Surrogate-model predictions

Within ML-r2SCAN+rVV10, HgIn(112̄0) on MoC(101̄0) is found to have a W_sep of 1.71 J/m².
Within ML-r2SCAN+rVV10, P-4m2 CdZnTe2(001) [zincblende (100)] on Fm-3m BaF2(110) is found to have a W_sep of 0.47 J/m².
cubic CdSe(100) on CaSe(100) was studied in ML-r2SCAN+rVV10, where its W_sep equals 0.75 J/m².
Cmcm HfTe5(010) on Fm-3m Co2FeAl(111) was studied in ML-r2SCAN+rVV10, where its W_sep equals 1.76 J/m².
Yb(111) on Si₃Ge(110) [diamond structure (100)] was studied in ML-r2SCAN+rVV10 (remark: this method failed a lab check: work of separation), where its W_sep equals 2.27 J/m².
HfRu(110) on K₂Te(110) was studied in ML-r2SCAN+rVV10 (remark: this method failed a lab check: work of separation), where its W_sep equals 1.02 J/m².
P21/m TaSe3(10-1) on Fm-3m Co(100) was studied in ML-r2SCAN+rVV10, where its W_sep equals 1.3 J/m².
Within ML-r2SCAN+rVV10, P63/mmc Ti2AlN(10-10) on R-3m MoB2(10-11) is found to have a W_sep of 2.87 J/m².
Th(110) on TiTc(110) was studied in ML-r2SCAN+rVV10, where its W_sep equals 3.3 J/m².
Within ML-r2SCAN+rVV10, LaSF(101) on NaErS₂(101̄4) is found to have a W_sep of 1.06 J/m².
Within ML-r2SCAN+rVV10, Os(0001) on Ni2B(112) (CuAl2 structure) (remark: this method has passed no lab check, and failed one on pairs that react) is found to have a W_sep of 4.82 J/m².
Within ML-r2SCAN+rVV10, Fe(110) on LaNi₂(100) is found to have a W_sep of 3.23 J/m².
Within ML-r2SCAN+rVV10, Ir(001) on a TaC(110) substrate (remark: this method has passed no lab check, and failed one on pairs that react) is found to have a W_sep of 5.76 J/m².
Pm-3m LuMg(100) on R-3c Ga2O3(10-11) was studied in ML-r2SCAN+rVV10 (remark: this method failed a lab check: work of separation), where its W_sep equals 3.72 J/m².
Within ML-r2SCAN+rVV10, W₂C(101) on NiMnSb(111) is found to have a W_sep of 4.07 J/m².
R-3m SmSI(0001) on Fm-3m ZrO2(111) was studied in ML-r2SCAN+rVV10, where its W_sep equals 0.22 J/m².
Gd₂BiO₂(103) on MoO₃(100) was studied in ML-r2SCAN+rVV10 (remark: this method failed a lab check: work of separation), where its W_sep equals 1.6 J/m².
CuAu(101) on BiO₂(111̄) was studied in ML-r2SCAN+rVV10 (remark: this method failed a lab check: work of separation), where its W_sep equals 1.23 J/m².
Within ML-r2SCAN+rVV10, Ta₂Si(211) on Ti(101̄0) is found to have a W_sep of 4.82 J/m².
Within ML-r2SCAN+rVV10, YGa₂(0001) on cubic HfO₂(111) (remark: this method failed a lab check: work of separation) is found to have a W_sep of 1.49 J/m².
Within ML-r2SCAN+rVV10, NbP(103) on Nb₃B₄(101) is found to have a W_sep of 4.3 J/m².
β-Co(100) on Ba₂TiO₄(001) was studied in ML-r2SCAN+rVV10 (remark: this method failed a lab check: work of separation), where its W_sep equals 0.73 J/m².
Within ML-r2SCAN+rVV10, AlP(110) on Ba₂NF(101̄4) is found to have a W_sep of 1.08 J/m².
Ta₆S(100) on SrMg(111) was studied in ML-r2SCAN+rVV10, where its W_sep equals 1.9 J/m².
V₂C(010) on SiO₂(101) (I4̄2d) was studied in ML-r2SCAN+rVV10 (remark: this method failed a lab check: work of separation), where its W_sep equals 2.98 J/m².
Within ML-r2SCAN+rVV10, Cu₂SnTe₃(010) on Pt₂B(0001) is found to have a W_sep of 1.69 J/m².
Within ML-r2SCAN+rVV10, As₂Te₃(001) on ZnF₂(100) is found to have a W_sep of 0.34 J/m².
IrO₂(110) on SnF₃(100) was studied in ML-r2SCAN+rVV10 (remark: this method failed a lab check: work of separation), where its W_sep equals 1.14 J/m².
Pt₂Ge₃(001) on MgI₂(0001) was studied in ML-r2SCAN+rVV10 (remark: this method failed a lab check: work of separation), where its W_sep equals 0.26 J/m².
hexagonal Co(101̄0) on CuGaS₂(110) was studied in ML-r2SCAN+rVV10 (remark: this method failed a lab check: work of separation), where its W_sep equals 1.86 J/m².
MnSb(101̄0) on PtCoO₂(011̄2) was studied in ML-r2SCAN+rVV10, where its W_sep equals 1.79 J/m².
Fm-3m La(100) on Pm-3m MgPd(111) was studied in ML-r2SCAN+rVV10, where its W_sep equals 2.99 J/m².